Output of a DFT surrogate for possibly hypothetical materials (not first-principles results):

When the (10-1) surface of LaCuOI2 (P21/m) (from the bulk band edges) is calculated with ML-HSE06, the CBM depth below vacuum is 2.51 eV.